Surrogate-model predictions

With ML-predicted HSE06, we obtain for interstitial nickel beside a zinc atom occupying a gallium site in β-Ga2O3 a charge-neutral pair binding energy of 3.13 eV. With ML-predicted HSE06, we obtain for a nearest-neighbor pair of a H atom at an interstitial site and Mn replacing a Hf atom in polar orthorhombic HfO2 a binding energy (positive if they attract) (Mn_Hf(+2) + H_i(+1) → Mn_Hf–H_i(+3)) of -0.07 eV.